Estimates for ideal, clean interfaces

Compound, Theory, Remark, W_sep [J m⁻²]
cubic PrPt2(100)/orthorhombic strontium stannate (010) interface, estimated r2SCAN+rVV10, this method failed a lab check: work of separation, 3.44
P-3m1 Ag2F(01-11) on Pnma Nb2C(100), estimated r2SCAN+rVV10, -, 2.99
Fm-3m ThGe(100) on Fm-3m LiF(100), estimated r2SCAN+rVV10, this method failed a lab check: work of separation, 0.47
tetragonal indium(001)/cubic ScRh3(110) interface, estimated r2SCAN+rVV10, -, 3.37